Surrogate-model predictions

Calculations on MgSb2O6(100) (P4_2/mnm) covered by Zn(0001) (P6_3/mmc) with surrogate r²SCAN+rVV10 (remark: this method failed a lab check: work of separation) yield a work of separation per unit area of 1.3 J m⁻².
Calculations on Bi2OS2(001) (P4/nmm) covered by WSe2(0001) (P6_3/mmc) with surrogate r²SCAN+rVV10 yield a work of separation per unit area of 0.4 J m⁻².
With surrogate r²SCAN+rVV10, we obtain for Ta2Si(112) (I4/mcm) covered by Cu(100) (Fm-3m) a work of separation per unit area of 3.7 J m⁻².
With surrogate r²SCAN+rVV10, we obtain for BaGeF6(10-10) (R-3m) covered by Rh(111) (Fm-3m) (remark: this method failed a lab check: work of separation) a work of separation per unit area of 0.3 J m⁻².
With surrogate r²SCAN+rVV10, we obtain for MgPd(111) (Pm-3m) covered by Co2MnSi(110) (Fm-3m) a work of separation per unit area of 3 J m⁻².
Calculations on P-4m2 CdZnTe2(001) [zincblende (100)] on F-43m ZnTe(100) with surrogate r²SCAN+rVV10 yield a work of separation per unit area of 0.7 J m⁻².
Calculations on Sn(100) (I4_1/amd) covered by Ta2AlC(0001) (P6_3/mmc) with surrogate r²SCAN+rVV10 yield a work of separation per unit area of 3.3 J m⁻².
With surrogate r²SCAN+rVV10, we obtain for the Mo(110)/N-terminated antiperovskite-type Ti3AlN(111) interface (remark: this method has passed no lab check, and failed one on pairs that react) an interface separation energy of 4.6 J m⁻².
Calculations on CuBSe2(110) (I-42d) covered by PdTe(0001) (P6_3/mmc) with surrogate r²SCAN+rVV10 (remark: this method failed a lab check: work of separation) yield a work of separation per unit area of 0.9 J m⁻².
With surrogate r²SCAN+rVV10, we obtain for YGe3(010) (Cmcm) covered by CuS2(100) (Pa-3) a work of separation per unit area of 2.4 J m⁻².
Calculations on TiO2(112) (I4_1/amd) covered by Al(100) (Fm-3m) with surrogate r²SCAN+rVV10 (remark: this method failed a lab check: work of separation) yield a work of separation per unit area of 1.1 J m⁻².
Calculations on the Pb(111)/rutile-type SnO2(100) interface with surrogate r²SCAN+rVV10 (remark: this method failed a lab check: a work of adhesion's change between two substrates) yield an interface separation energy of 0.7 J m⁻².
With surrogate r²SCAN+rVV10, we obtain for Fm-3m KBr(100) on Immm Rb2PtS2(001) a work of separation per unit area of 0.3 J m⁻².
Calculations on the Pt(111)/CuAl2-type W2B(101) interface with surrogate r²SCAN+rVV10 (remark: this method has passed no lab check, and failed one on pairs that react) yield an interface separation energy of 5.2 J m⁻².
Calculations on Cmcm HfSi2(010) on Amm2 BaTiO3(100) with surrogate r²SCAN+rVV10 (remark: this method failed a lab check: work of separation) yield a work of separation per unit area of 2.3 J m⁻².
With surrogate r²SCAN+rVV10, we obtain for Ti(0001) (P6_3/mmc) covered by In(101) (I4/mmm) a work of separation per unit area of 2.7 J m⁻².
With surrogate r²SCAN+rVV10, we obtain for ZrSe2(0001) (P-3m1) covered by Cu2S(102) (P4_32_12) a work of separation per unit area of 0.6 J m⁻².
Calculations on AgScSe2(10-10) (P-3m1) covered by Sr(10-11) (P6_3/mmc) with surrogate r²SCAN+rVV10 (remark: this method failed a lab check: work of separation) yield a work of separation per unit area of 1.6 J m⁻².
Calculations on AgBr(111) (Fm-3m) covered by CaMg2Sb2(0001) (P-3m1) with surrogate r²SCAN+rVV10 yield a work of separation per unit area of 1 J m⁻².
With surrogate r²SCAN+rVV10, we obtain for TiIr3(110) (Pm-3m) covered by TmIn3(110) (Pm-3m) a work of separation per unit area of 3.7 J m⁻².
Calculations on Pt6Si5(001) (P2_1/m) covered by Pd2Si(10-10) (P-62m) with surrogate r²SCAN+rVV10 yield a work of separation per unit area of 3.9 J m⁻².
With surrogate r²SCAN+rVV10, we obtain for ThN(100) (Fm-3m) covered by Nb3Pt(111) (Pm-3n) a work of separation per unit area of 3.1 J m⁻².
Calculations on TeO2(110) (P4_12_12) covered by PbI2(0001) (P6_3mc) with surrogate r²SCAN+rVV10 yield a work of separation per unit area of 0.2 J m⁻².
With surrogate r²SCAN+rVV10, we obtain for Ag2BaS2(0001) (P-3m1) covered by GeS(100) (Pnma) a work of separation per unit area of 0.7 J m⁻².
With surrogate r²SCAN+rVV10, we obtain for BaF2(111) (Fm-3m) covered by Ti2O3(0001) (R-3c) (remark: this method failed a lab check: work of separation) a work of separation per unit area of 1 J m⁻².
Calculations on CaPtF6(11-20) (R-3) covered by Ag(111) (Fm-3m) with surrogate r²SCAN+rVV10 (remark: this method failed a lab check: work of separation) yield a work of separation per unit area of 1 J m⁻².
Calculations on Fm-3m K2Se(111) on Pnma CaSc2O4(100) with surrogate r²SCAN+rVV10 yield a work of separation per unit area of 0.8 J m⁻².
Calculations on BaCu2O2(001) (I4_1/amd) covered by K2MgH4(001) (I4/mmm) with surrogate r²SCAN+rVV10 yield a work of separation per unit area of 1.2 J m⁻².
With surrogate r²SCAN+rVV10, we obtain for Hf3Si2(100) (P4/mbm) covered by MgAg(100) (Pm-3m) a work of separation per unit area of 2.8 J m⁻².
With surrogate r²SCAN+rVV10, we obtain for TaGe2(0001) (P6_222) covered by As(0001) (R-3m) a work of separation per unit area of 1.1 J m⁻².
With surrogate r²SCAN+rVV10, we obtain for HoHg(110) (Pm-3m) covered by MgPd(110) (Pm-3m) a work of separation per unit area of 2.2 J m⁻².
With surrogate r²SCAN+rVV10, we obtain for InVO4(010) (Cmcm) covered by Pd(100) (Fm-3m) (remark: this method failed a lab check: work of separation) a work of separation per unit area of 1.4 J m⁻².